Predictions of a model fitted to DFT for known or invented materials

Compound & Symmetry & Theory & Result \\
\hline
Y2Ca3As4 & Imm2, orthorhombic & ML-r²SCAN & widest phononic band gap 0 cm⁻¹ \\
Mg3RhAg & Cmcm & ML-r²SCAN & atomic volume 17.2 Å^3/atom \\